hexagonal ZnS (10-10) [4H polytype]/hexagonal CdS (11-20) heterostructure by ML-r2SCAN+rVV10 with HSE06 band edges -> band offset VBM(ZnS) − VBM(CdS) 0.0 eV